Estimated by a model fitted to DFT

crystal	symmetry	case	functional	remark	result
beta-SiC	-	Pd on the C site complexed with Li at an interstitial site (Pd_C–Liᵢ)	ML-predicted DFT-HSE06	shallow levels aren't counted	charge-state transition level (0/−1) referenced to the VBM 1.6 eV
alpha-Al₂O₃	R3̄c	C at an interstitial site complexed with vanadium at an interstitial site	ML-estimated DFT-HSE06	-	pair binding energy (> 0 is attractive) for Cᵢ⁻¹ + vanadiumᵢ⁺¹ ⇌ (Cᵢ–vanadiumᵢ)⁰ 2.78 eV
Si	-	Be at an interstitial site complexed with H at an interstitial site (Beᵢ–Hᵢ)	ML-estimated DFT-HSE06	-	pair binding energy (> 0 is attractive) for Fermi energy at the valence band edge 0.65 eV
ZrSiO4	I41/amd	Pd migration by the interstitial mechanism, zircon-type, charge 0	ML-predicted DFT-HSE06	-	migration barrier 0.09 eV
monoclinic HfO₂	-	P on the Hf site complexed with Fe at an interstitial site (P_Hf–Feᵢ)	ML-predicted DFT-HSE06	-	pair binding energy (> 0 is attractive) for P_Hf⁺¹ + Feᵢ⁺² ⇌ (P_Hf–Feᵢ)⁺³ 0.79 eV
alpha-SnO	-	Ge on the Sn site complexed with Cr at an interstitial site (Ge_Sn–Crᵢ)	estimated DFT-HSE06	-	pair binding energy (> 0 is attractive) for Ge_Sn⁰ + Crᵢ⁺¹ ⇌ (Ge_Sn–Crᵢ)⁺¹ 0.21 eV
β-Ga₂O₃	-	Fe on the Ga site complexed with Hf on the Ga site (Fe_Ga–Hf_Ga)	ML-predicted DFT-HSE06	-	pair binding energy (> 0 is attractive) for Fermi energy at the conduction band edge 0.61 eV
bixbyite In₂O₃	-	F on the O site complexed with Sc on the In site (F_O–Sc_In)	ML-predicted DFT-HSE06	-	pair binding energy (> 0 is attractive) for F_O⁺¹ + Sc_In⁰ ⇌ (F_O–Sc_In)⁺¹ 0.12 eV